# Learned estimates of DFT results for known or invented materials

crystal; space group; functional; unscreened Drude plasma energy [eV]
HfInIrRh; I-4m2, no. 119; ML-r2SCAN; 5.09